ML-r2SCAN gives B7 Ga1 N8 (space group #160) a bulk modulus of 330 GPa. ML-r2SCAN+rVV10 with HSE06 band edges predicts that a Ru5Si3(010) (Pbam)/NaN3(01-12) (R-3m) stack (remark: this method failed a lab check) has an electron barrier of 2.5 eV.